Estimates, from a fitted model

Each compound, then its ML-estimated bulk modulus [gigapascals]
Ba4H2O9Si2 = 68
AlHf3Sm3O12 = 178
CsCSSe3O10 = 26.1
Ga0.539Ta0.3Nb2.7Te4 = 78
Zn0.99Mn0.01O = 143
FeBa2H6 = 42.4
MnRuGa = 156
GaAs0.8712Sb0.0968 = 71